Estimates for ideal, clean interfaces

Within ML-r2SCAN+rVV10, P-6m2 WN(0001) on P-3m1 NiTe2(0001) is found to have a work of separation (WoS) of 2.3 J/m2.
a Ta₂C(0001)/HfRu(111) stack was studied in ML-r2SCAN+rVV10, where its work of separation (WoS) equals 5.1 J/m2.
Within ML-r2SCAN+rVV10, a BaS₃(100)/tetragonal HfO₂(001) stack is found to have a work of separation (WoS) of 0.7 J/m2.
Within ML-r2SCAN+rVV10, a MoN(11-20)/Ba₂MgWO₆(111) stack (remark: this method failed a lab check: work of separation) is found to have a work of separation (WoS) of 2.1 J/m2.
P4/mmm NbIr(100) on F-43m GaAs(111)B was studied in ML-r2SCAN+rVV10 (remark: this method failed a lab check: work of separation), where its work of separation (WoS) equals 3.2 J/m2.
the N-terminated TaN(10−12) (tungsten carbide type)/La(001) interface was studied in ML-r2SCAN+rVV10 (remark: this method has passed no lab check, and failed one on pairs that react), where its interfacial cleavage energy equals 3.3 J/m2.
a Th(100)/orthorhombic BaTiO₃(100) stack was studied in ML-r2SCAN+rVV10 (remark: this method failed a lab check: work of separation), where its work of separation (WoS) equals 2.2 J/m2.
an Al(111)/KI(100) stack was studied in ML-r2SCAN+rVV10 (remark: this method failed a lab check: work of separation), where its work of separation (WoS) equals 0.3 J/m2.
P63/mmc Ti(10-10) on Fm-3m NaH(100) was studied in ML-r2SCAN+rVV10 (remark: this method failed a lab check: work of separation), where its work of separation (WoS) equals 1.2 J/m2.
a Re(0001)/trigonal GeO₂(01-11) stack was studied in ML-r2SCAN+rVV10 (remark: this method failed a lab check: work of separation), where its work of separation (WoS) equals 3 J/m2.
Within ML-r2SCAN+rVV10, Fd-3m ZrW2(110) on Pm-3m LaMg(110) is found to have a work of separation (WoS) of 3.1 J/m2.
I4/mmm NbGa3(112) on C2/m Ta2Te3(20-1) was studied in ML-r2SCAN+rVV10, where its work of separation (WoS) equals 0.8 J/m2.
a TiSi₂(010) [Cmcm]/RbCl(100) stack was studied in ML-r2SCAN+rVV10 (remark: this method failed a lab check: work of separation), where its work of separation (WoS) equals 0.3 J/m2.
a cubic CsPbBr₃(110)/AgLaOS(102) stack was studied in ML-r2SCAN+rVV10, where its work of separation (WoS) equals 0.4 J/m2.
Within ML-r2SCAN+rVV10, a ScSe(100)/CrB₄(101) stack is found to have a work of separation (WoS) of 2 J/m2.
a Ti₆O(0001)/Cs(100) stack was studied in ML-r2SCAN+rVV10, where its work of separation (WoS) equals 1.1 J/m2.
Within ML-r2SCAN+rVV10, a CoGa₃(100)/Ni₃P(110) stack is found to have a work of separation (WoS) of 2.7 J/m2.
a Cu₃NbSe₄(100)/LiF(100) stack was studied in ML-r2SCAN+rVV10, where its work of separation (WoS) equals 0.4 J/m2.
a PtSn₂(110)/NdPt₂(110) stack was studied in ML-r2SCAN+rVV10, where its work of separation (WoS) equals 2.2 J/m2.
Pm-3m HoMg(110) on P42/mnm TaO2(100) was studied in ML-r2SCAN+rVV10, where its work of separation (WoS) equals 2.4 J/m2.
Within ML-r2SCAN+rVV10, the rock salt-structured LiF(110)/Pt₃Sn(111) interface (remark: this method failed a lab check: a work of adhesion's change between two substrates) is found to have an interfacial cleavage energy of 0.6 J/m2.
a ScGe₂(010)/Nb(110) stack was studied in ML-r2SCAN+rVV10, where its work of separation (WoS) equals 4.4 J/m2.
a ZrMo₂O₈(20-1)/BaAu₂P₄(011) stack was studied in ML-r2SCAN+rVV10, where its work of separation (WoS) equals 0.8 J/m2.
Within ML-r2SCAN+rVV10, a Nb₂₁S₈(110)/AuZn(100) stack is found to have a work of separation (WoS) of 3.7 J/m2.
a Cs(100)/Ho(0001) stack was studied in ML-r2SCAN+rVV10, where its work of separation (WoS) equals 0.6 J/m2.
an Au(110)/Sb₂Te₃(0001) stack was studied in ML-r2SCAN+rVV10 (remark: this method failed a lab check: work of separation), where its work of separation (WoS) equals 1 J/m2.
Within ML-r2SCAN+rVV10, a Pd(111)/CaMg₂As₂(10-11) stack (remark: this method failed a lab check: work of separation) is found to have a work of separation (WoS) of 1.9 J/m2.
the B-terminated CuAl2-structured W₂B(001)/CuAu(101) interface was studied in ML-r2SCAN+rVV10 (remark: this method has passed no lab check, and failed one on pairs that react), where its interfacial cleavage energy equals 3.1 J/m2.
an Ir₄Si₅(001)/Li(100) stack was studied in ML-r2SCAN+rVV10, where its work of separation (WoS) equals 2.4 J/m2.
a TiGe₂(010)/MgAl₂C₂(0001) stack was studied in ML-r2SCAN+rVV10 (remark: this method failed a lab check: work of separation), where its work of separation (WoS) equals 1.2 J/m2.
a HfN(100)/SnO₂(100) stack was studied in ML-r2SCAN+rVV10 (remark: this method failed a lab check: work of separation), where its work of separation (WoS) equals 3.5 J/m2.
Within ML-r2SCAN+rVV10, a Ti₃B₄(001)/AlNbO₄(110) stack (remark: this method failed a lab check: work of separation) is found to have a work of separation (WoS) of 2.1 J/m2.